According to ML-r2SCAN+U shifted to the HSE06 gap, FeHfMnO8V (space group Pnc2) has an Abbe number (νd) of 9. At the ML-r2SCAN+rVV10 level, Ge15MnO17 (space group Pmm2) shows a F_vib(200 K) of 42 meV atom⁻¹. According to ML-r2SCAN+rVV10, INa3O3Pb (space group P63/mmc) has a cv at 298 K of 0.39 J/(g K). At the ML-r²SCAN level, GaGeLaMg2 (space group I4mm) shows an unscreened free-carrier plasma energy ħω_p of 3.8 eV. According to ML-r²SCAN, Mg2Zn3Pt (space group Cmmm) has a C66 of 37 GPa. According to ML-r²SCAN, AuTi5Zn2 (space group I4/mmm) has a total DOS at the Fermi energy calculated with SOC of 0.7 per eV per atom. At the ML-r2SCAN+U level, FeO6SbZr (space group P42nm) shows a F_vib(100 K) of 69 meV atom⁻¹. At the ML-r²SCAN level, MnOsRu2 (space group P-4m2) shows a density of states at the Fermi level of 0.8 per eV per atom. At the ML-r2SCAN+rVV10 level, C15H15FN4O2Al2 (space group P-1) shows an energy difference between the first and second conduction bands of 0.1 eV. At the ML-r²SCAN level, Sr2Au3Ga4Sb (space group P-4m2) shows an unscreened free-carrier plasma energy ħω_p of 4.2 eV. At the ML-r²SCAN level, AlCoMg2 (space group Cmcm) shows a resistivity–mean free path product (ρλ) of 25 ×10⁻¹⁶ Ω m². According to ML-r²SCAN, BBi2Pt2 (space group Immm) has a CIELAB lightness L* of 81.